Estimated by a model fitted to DFT

surrogate r2SCAN+rVV10 predicts that cubic Ag(100)/tetragonal SrGa$_4$(101) has a work of separation per unit area of 1.7 J m-2.
surrogate r2SCAN+rVV10 gives Pt(111) on TiSi(001) (FeB structure) (remark: this method has passed no lab check, and failed one on pairs that react) an interface separation energy of 4.7 J m-2.